HoScOs(1 0 1) surface (Pnma, no. 62); ML-r2SCAN meta-GGA; surface energy: 1.32 J/m^2
YSc2In6SbTe12(1 1 -1) surface (C2/m, no. 12); ML-r2SCAN meta-GGA; surface energy: 0.24 J/m^2